Estimates for ideal, clean interfaces

{"formula": "Ni3Si(110)/GaF3(01-12) junction", "xc": "ML-r2SCAN+rVV10", "remark": "this method failed a lab check: work of separation", "work of separation [J/m²]": 1.01}
{"formula": "Fd-3m ScNi2(100) on Pnma PdSi(111)", "xc": "ML-r2SCAN+rVV10", "work of separation [J/m²]": 3.78}
{"formula": "Cs(110)/LiGa(100) junction", "xc": "ML-r2SCAN+rVV10", "work of separation [J/m²]": 0.59}
{"formula": "Pnnm CuSe2(001) on P42/mnm RuO2(110)", "xc": "ML-r2SCAN+rVV10", "work of separation [J/m²]": 1.34}
{"formula": "Ni2Si(100)/Cu(110) junction", "xc": "ML-r2SCAN+rVV10", "work of separation [J/m²]": 3.96}
{"formula": "V(111)/RuAl(100) junction", "xc": "ML-r2SCAN+rVV10", "work of separation [J/m²]": 7.29}
{"formula": "Al(001) on a CoSi2(110) substrate", "xc": "ML-r2SCAN+rVV10", "remark": "this method has passed no lab check, and failed one on pairs that react", "work of separation [J/m²]": 2.72}
{"formula": "SrAgP(10-10)/Si(100) junction", "xc": "ML-r2SCAN+rVV10", "work of separation [J/m²]": 1.62}